Surrogate-model predictions

[ML-predicted r²SCAN] Al2O3 (C2/m), Te migration by the interstitial mechanism, θ-phase, charge -2: migration barrier = 1.19 eV
[ML-predicted HSE06] monoclinic ZrO2, oxygen-arsenic pair (O_{i}–As_{O}): pair binding energy for (As_{O}-O_{i})′′′ from As_{O}′ + O_{i}′′ (> 0 is attractive) = 0.05 eV
[ML-estimated HSE06] monoclinic HfO2 (P21/c), Mg on Hf's site next to interstitial K: pair binding energy for Fermi level at the host's own trapped hole's level (> 0 is attractive) = 0.19 eV